Task: estimate the ML-r2SCAN meta-GGA result for monoclinic Y$_4$Ir$_3$ [C2/m].
Answer: stiffness coefficient c$_{12}$ 75 GPa

Q: What does ML-r2SCAN+rVV10 give for Ba2PdSe3 [Immm]?
A: The stiffness coefficient c$_{12}$ is 27 GPa.

Task: estimate the ML-r2SCAN meta-GGA result for NbTiSb [Pnma].
Answer: stiffness coefficient c$_{12}$ 122 GPa

Q: What does ML-r2SCAN meta-GGA give for rhombohedral PbInO$_2$ [R$\bar{3}$m]?
A: The stiffness coefficient c$_{12}$ is 82 GPa.

Task: estimate the ML-r2SCAN meta-GGA result for orthorhombic Co$_3$Ni$_2$Pt$_3$ [Immm].
Answer: stiffness coefficient c$_{12}$ 184 GPa

Q: What does ML-r2SCAN meta-GGA give for rhombohedral rubidium indium diselenide [R$\bar{3}$m]?
A: The stiffness coefficient c$_{12}$ is 27 GPa.

Q: What does ML-r2SCAN meta-GGA give for tetragonal Na$_2$LiCN$_2$ [P4/nmm]?
A: The stiffness coefficient c$_{12}$ is 28 GPa.

Q: What does ML-r2SCAN meta-GGA give for Sr2CoPt3Ca4 [P-4m2]?
A: The stiffness coefficient c$_{12}$ is 32 GPa.